Surrogate-model predictions

ML-predicted r2SCAN+rVV10 predicts that Pnma Ca3SiO(001) on P-4m2 HgCdTe2(100) [zincblende (110)] has an interfacial work of separation of 1.39 J/m².